Surrogate-model predictions

cubic Co(111) on top of orthorhombic PtSi(101) was studied in surrogate r2SCAN+rVV10, where its separation work equals 3.6 J m-2. hexagonal Y5Ge3(0001) on top of cubic Cs(111) was studied in surrogate r2SCAN+rVV10, where its separation work equals 0.7 J m-2. rhombohedral RbTmO2(0001) on top of orthorhombic BaMgF4(010) was studied in surrogate r2SCAN+rVV10, where its separation work equals 0.3 J m-2. trigonal Ba5Nb4O15(0001) on top of orthorhombic ScAlN2(100) [wurtzite (11-20)] was studied in surrogate r2SCAN+rVV10, where its separation work equals 1.1 J m-2. cubic Fe4N(110) on top of hexagonal Sr(0001) was studied in surrogate r2SCAN+rVV10, where its separation work equals 1.8 J m-2. orthorhombic AuSn4(010) on top of tetragonal RuO2(100) was studied in surrogate r2SCAN+rVV10, where its separation work equals 1.3 J m-2. Within surrogate r2SCAN+rVV10, I4/mmm In(101) on P-3m1 Tm2O2S(01-11) (remark: this method failed a lab check: work of separation) is found to have a separation work of 0.8 J m-2. hexagonal Re(0001) on top of trigonal MgCl2(0001) was studied in surrogate r2SCAN+rVV10 (remark: this method failed a lab check: work of separation), where its separation work equals 0.2 J m-2.